Estimates for ideal, clean interfaces

Compound, Method, Remark, W_sep [J m⁻²]
P6/mmm MgB2(10-11) on Fm-3m NaCl(110), ML-r2SCAN+rVV10, this method failed a lab check: work of separation, 0.47
Sr3SnO(100)/SiO2(110) (I-42d), ML-r2SCAN+rVV10, this method failed a lab check: work of separation, 2.34
I4/mcm V5Si3(100) on P42/mnm ZnSb2O6(100), ML-r2SCAN+rVV10, this method failed a lab check: work of separation, 4.31
CoGe2(201)/hexagonal NbN(10-10), ML-r2SCAN+rVV10, -, 1.49
Au(001)/Si3N4(0001) (β-silicon nitride type), ML-r2SCAN+rVV10, this method failed its lab check, 1.08
Co2MnSi(110)/Co2FeAl(100), ML-r2SCAN+rVV10, -, 4.66
Zn(0001)/NaBr(100), ML-r2SCAN+rVV10, this method failed a lab check: work of separation, 0.36
RbLuS2(0001)/NaInS2(10-11), ML-r2SCAN+rVV10, -, 0.86
Li2AgSb(110)/NdPdBi(110), ML-r2SCAN+rVV10, -, 1.67
BaCu2Se2(100)/KTaO3(110), ML-r2SCAN+rVV10, -, 1.4
P6/mmm NbAu2(11-20) on F-43m GaP(111)B, ML-r2SCAN+rVV10, this method failed a lab check: work of separation, 2.29
C2/m CoGe(001) on R-3m Sr3V2O8(01-12), ML-r2SCAN+rVV10, this method failed a lab check: work of separation, 1.48
Ru(10-11)/monoclinic HfZrO4(001) [ferroelectric hafnia (100)], ML-r2SCAN+rVV10, this method failed a lab check: work of separation, 1.78
Pm-3m VRh3(100) on Fm-3m LaBi(100), ML-r2SCAN+rVV10, -, 2.43
NdGa2(10-12)/MgAg(111), ML-r2SCAN+rVV10, -, 2.07
Ag2F(10-10)/ScGe(001), ML-r2SCAN+rVV10, -, 2.49
Pt2Si(112)/W2B(001), ML-r2SCAN+rVV10, -, 4.54
ZrH2(101)/RbI(100), ML-r2SCAN+rVV10, this method failed a lab check: work of separation, 0.28
CdCl2(0001)/hexagonal GaN(0001)A, ML-r2SCAN+rVV10, -, 0.46
MgGeAs2(110)/RbSmSe2(10-11), ML-r2SCAN+rVV10, -, 0.39
I-42d SiO2(101) on R-3m YOF(0001), ML-r2SCAN+rVV10, -, 1.72
Fe3Al(100)/Ge(100), ML-r2SCAN+rVV10, this method failed a lab check: work of separation, 3.33
Re(0001)/Hf3Si2(100), ML-r2SCAN+rVV10, -, 4.16
MgPd(110)/Pt6Si5(001), ML-r2SCAN+rVV10, -, 2.87
Pm-3m Sr3BiN(100) on R-3m CdCN2(01-12), ML-r2SCAN+rVV10, -, 0.99
SrMg(111)/TaN(10-11) (P-6m2), ML-r2SCAN+rVV10, -, 2.17
P42/nmc HfO2(100) on Pm-3m BaSnO3(100), ML-r2SCAN+rVV10, -, 1.87
BaSe3(100)/RbTbS2(0001), ML-r2SCAN+rVV10, -, 0.43
Ru(0001)/Ti-terminated 211 MAX-type Ti2AlN(0001), ML-r2SCAN+rVV10, "this method has passed no lab check, and failed one on pairs that react", 5.89
Na(110)/α-MoB-type MoB(110), ML-r2SCAN+rVV10, "this method has passed no lab check, and failed one on pairs that react", 1.53
Hf(10-10)/PtSe2(0001), ML-r2SCAN+rVV10, -, 2.32
Pm-3m NiAl(110) on Fd-3m Ge(100), ML-r2SCAN+rVV10, this method failed a lab check: work of separation, 2.34